Formula; Space group; Theory; Result
Au2In9Sr3; Immm; ML-r²SCAN; plasma frequency 3.8 eV
HfN2Ti5ZnZr; P4/n; ML-r²SCAN; plasma frequency 2.7 eV
ZrTaMn; I4mm; ML-r²SCAN; plasma frequency 4.6 eV
Cu4InV; F-43m; ML-r²SCAN; plasma frequency 3.1 eV
Ge2ScZr; Amm2; ML-r²SCAN; plasma frequency 3.5 eV
CuMgMo2N3; P3m1; ML-r²SCAN; plasma frequency 2.5 eV
LaZn4; Cmcm; ML-r²SCAN; plasma energy in r2SCAN 4.0 eV
Cr5Cu; C2/m; ML-r²SCAN; plasma frequency 2.3 eV